Neural-network predictions for known or invented materials (not first-principles results):

ML-HSE run on LiMg4Si4N8F in P4nc, (110) surface, from the bulk band edges finished: E_vac − E_VBM = 5.65 eV